# Learned estimates of DFT results for materials that may not exist (not calculations)

| crystal | functional | remark | Young's modulus [GPa] |
|---|---|---|---|
| amorphous Bi58Ba42 oxide | ML-r²SCAN+rVV10 | a learned potential made the glass | 33.4 |
| non-crystalline silicon-nitrogen-hydrogen (73 at.% Si, 21 at.% N and 6 at.% H, ρ = 2.479 g/cm³) | ML-r²SCAN+rVV10 | a learned potential made the glass | 135 |
| non-crystalline Ga$_{0.41}$Mg$_{0.32}$Si$_{0.19}$Al$_{0.08}$O$_{1.44}$ | ML-r²SCAN+rVV10 | a learned potential made the glass | 106 |
| non-crystalline Te$_{0.65}$Si$_{0.24}$Al$_{0.11}$ | ML-r²SCAN+rVV10 | a learned potential made the glass | 19.3 |
| amorphous Sn51Si32Zr10Y7 oxide | ML-r²SCAN+rVV10 | a learned potential made the glass | 100 |
| amorphous Ga63Ni37 oxynitride with 60% N | ML-r²SCAN+rVV10 | a learned potential made the glass | 119 |
| non-crystalline Sb$_{0.46}$Ga$_{0.28}$Se$_{0.26}$ | ML-r²SCAN+rVV10 | a learned potential made the glass | 39.2 |
| amorphous Si93Zr7 oxynitride with 30% N | ML-r²SCAN+rVV10 | a learned potential made the glass | 115 |
| non-crystalline P$_{0.79}$Ca$_{0.21}$O$_{2.19}$ | ML-r²SCAN+rVV10 | a learned potential made the glass | 50.4 |
| non-crystalline Al$_{0.43}$Si$_{0.25}$Zr$_{0.22}$Ba$_{0.1}$O$_{1.69}$ | ML-r²SCAN+rVV10 | a learned potential made the glass | 95 |
| amorphous Sn62Sb38 oxide | ML-r²SCAN+rVV10 | a learned potential made the glass | 111 |
| amorphous Ag71Ga22Si7 oxide | ML-r²SCAN+rVV10 | a learned potential made the glass | 67 |
| non-crystalline lanthanum lead titanium oxynitride (Pb/(La+Pb+Ti) = 0.29, Ti/(La+Pb+Ti) = 0.17, N/(N+O) = 0.48) | ML-r²SCAN+rVV10 | a learned potential made the glass | 63 |
| a-Co$_{0.71}$Si$_{0.17}$B$_{0.12}$ | ML-r2SCAN | a learned potential made the glass; the modulus is about 15% above a fully relaxed glass's | 179 |
| amorphous C69H13Si11O7 at 3.036 g/cm³ | ML-r²SCAN+rVV10 | a learned potential made the glass | 429 |
| non-crystalline Si$_{0.66}$B$_{0.3}$P$_{0.04}$O$_{1.87}$ | ML-r²SCAN+rVV10 | a learned potential made the glass | 48.3 |
| non-crystalline Hf$_{0.45}$Lu$_{0.38}$Ca$_{0.17}$O$_{1.64}$ | ML-r²SCAN+rVV10 | a learned potential made the glass | 122 |
| non-crystalline Ge$_{0.74}$Sb$_{0.26}$ | ML-r²SCAN+rVV10 | a learned potential made the glass | 59 |
| amorphous Zr37Al37Si26 oxide | ML-r²SCAN+rVV10 | a learned potential made the glass | 116 |
| non-crystalline Ta$_{0.96}$La$_{0.04}$O$_{2.46}$ | ML-r²SCAN+rVV10 | a learned potential made the glass | 90 |
| non-crystalline Te$_{0.42}$S$_{0.36}$Si$_{0.13}$Ge$_{0.09}$ | ML-r²SCAN+rVV10 | a learned potential made the glass | 16.5 |
| non-crystalline Te$_{0.79}$Sb$_{0.21}$ | ML-r²SCAN+rVV10 | a learned potential made the glass | 20.6 |
| non-crystalline silicon-carbon-nitrogen-hydrogen (20 at.% Si, 17 at.% C, 20 at.% N and 43 at.% H, ρ = 2.404 g/cm³) | ML-r²SCAN+rVV10 | a learned potential made the glass | 158 |
| non-crystalline Sr$_{0.52}$Te$_{0.48}$O$_{1.48}$ | ML-r²SCAN+rVV10 | a learned potential made the glass | 39.2 |